Compound  Space group  Method  ΔH$_f$ [eV atom⁻¹]
InTcRuB$_2$  No. 26  ML-GGA-PBEsol  -0.21